Calculated results with some random noise added

## m-ZrO2, nitrogen at an oxygen site
approximate HSE06 results
+4/+2 level below the conduction band minimum: 3.59 eV

## diamond (C), V_C defect directly beside a single O atom replacing C
approximate HSE06 results
E_C − ε(+2/+1): 5.18 eV

## hafnon, HfSiO4, nitrogen atom occupying an oxygen site next to a phosphorus atom occupying a silicon site
approximate HSE06 results
remark: N_O–P_Si(+5) may not be converged
E_C − ε(+5/+2): 6.64 eV

## β-Si3N4, Si replacing a N atom
approximate HSE06 results
distance of the +1/-1 level below the conduction band: 2.96 eV

## Hf0.5Zr0.5O2 in hafnia's polar orthorhombic form, with Hf and Zr in alternate (001) planes, Ga at a site normally held by Hf with Ta at a site normally held by Hf as its nearest neighbour
approximate HSE06 results
remark: some electrons of Ga_Hf–Ta_Hf(-4) may be the host's own; some electrons of Ga_Hf–Ta_Hf(-5) may be the host's own; Ga_Hf–Ta_Hf(-5) may not be converged; the host may rearrange around Ga_Hf–Ta_Hf(-5); the host may rearrange around Ga_Hf–Ta_Hf(-4)
transition level below conduction band (-4/-5): -0.04 eV

## InGaZnO4 (space group P2/m), Mg at a Zn site next to W at an In site, an ordered alloy
approximate HSE06 results
energy of the +2/+1 transition below the conduction band bottom: 0.53 eV

## cubic BN, S on the N site next to a vacant B site
approximate HSE06 results
remark: S_N–v_B(0) has rearranged away from the named sites
E_C − ε(0/-1): 3.17 eV

## o-HfO2 (space group Pca21), W on the Hf site
approximate HSE06 results
charge transition level (+2/+1) below the conduction band minimum: 3.18 eV

## theta-Al2O3, nearest-neighbour pair of a vacant O site and an empty O lattice site
approximate HSE06 results
ε(0/-1) measured down from the conduction band edge: 0.18 eV

## β-Ga2O3, Ti on Ga's site next to Zn on Ga's site
approximate HSE06 results
E_C − ε(0/-1): -0.83 eV

## rhombohedral LaAlO3 (space group R-3c), substitutional Ca on the La site in the first coordination shell of the Ca-on-La substitution
approximate HSE06 results
transition level below conduction band (+1/0): 5.1 eV